Machine-learning estimates, not calculations

Formula, Method, Remark, Interfacial work of separation [J m-2]
Pm-3m SrTiO3(100) on Cmc21 Cs2Se3(010), surrogate r2SCAN+rVV10, -, 0.6
orthorhombic Mo2C(010)/rhombohedral PdCoO2(01-12) interface, surrogate r2SCAN+rVV10, -, 3.3
cubic YIr2(100)/CsCl-type NdCd(100) interface, surrogate r2SCAN+rVV10, -, 4
fluorite-type PrH2(111)/hexagonal TiSe(10-10) interface, surrogate r2SCAN+rVV10, -, 1.1
hexagonal Ti(10-11)/tetragonal Ir3Si(110) interface, surrogate r2SCAN+rVV10, -, 7.1
hexagonal MgTe(10-10)/rhombohedral YI3(0001) interface, surrogate r2SCAN+rVV10, -, 0.2
triclinic Nb2Se9(010)/trigonal SrZn2As2(10-11) interface, surrogate r2SCAN+rVV10, -, 0.5
tetragonal AlInP2(100) [zincblende (110)]/cubic CsCl(110) interface, surrogate r2SCAN+rVV10, -, 0.4
rhombohedral KLaO2(0001)/hexagonal ZnS(10-10) [4H polytype] interface, surrogate r2SCAN+rVV10, -, 0.3
tetragonal Ni3P(110)/hexagonal Tc(10-11) interface, surrogate r2SCAN+rVV10, -, 4.1
cubic Cu3Au(110)/TiO2(112) (I4_1/amd) interface, surrogate r2SCAN+rVV10, this method failed a lab check: work of separation, 0.9
P4132 Ta3Al2C(110) on Pm-3m Ni3Ge(110), surrogate r2SCAN+rVV10, -, 5.4